# Predictions of a model fitted to DFT for possibly hypothetical materials (not first-principles results)

When the junction between Ga0.5Al0.5As and Al0.4375In0.5625As grown on GaAs0.1875P0.8125(001) is calculated with ML-HSE06+SOC (remark: this method failed a lab check), the electron barrier from the first layer into the second is -0.31 eV. When the junction between Cd0.6875Zn0.3125Se and GaSb0.5625As0.4375 grown on Ge0.875Sn0.125(001) is calculated with ML-HSE06+SOC (remark: this method failed a lab check), the electron barrier from the first layer into the second is 0.48 eV.